Calculated results with some random noise added

| compound | symmetry | case | functional | remark | result |
|---|---|---|---|---|---|
| α-Al2O3 | - | N-vacancy pair (N_O–V_Al) | approximate DFT-HSE06 | N_O–v_Al can rearrange into a lower defect | transition level above valence band (0/-1) 2.6 eV |
| 4H-SiC | P63mc | P on C's site next to a vacancy of Si | approximate DFT-HSE06 | P_C–v_Si(0) can rearrange into a lower defect; P_C–v_Si(-1) can rearrange into a lower defect; P_C–v_Si can rearrange into a lower defect | transition level below conduction band (0/-1) 1.36 eV |
| rutile TiO2 | P42/mnm | Ga on Ti's site next to interstitial H | approximate DFT-HSE06 | sensitive to the host's soft mode | binding energy (positive if they attract) (Ga_Ti(-1) + H_i(0) → Ga_Ti–H_i(-1)) 0.04 eV |
| ZrO2 | P42/nmc | Y migration by the vacancy mechanism, tetragonal, on Zr's site, paired with a vacancy of Zr, charge -5 | approximate DFT-r2SCAN | r2SCAN's barrier changed by -0.88 eV from the smaller supercell to the larger, so it may not be converged in the cell's size; The guest and the vacancy have formal charges of one sign, so they may repel, and be kept together only by the definition; With this defect the whole of the smaller supercell can distort from the tetragonal structure, and fall in r2SCAN by 0.9 eV; The lowest form's or the saddle's largest moves, in the smaller cell and then in HSE06, add up to over 0.8 Å, so HSE06's value is less sure | migration barrier (within the (0 0 1) plane) 2.87 eV |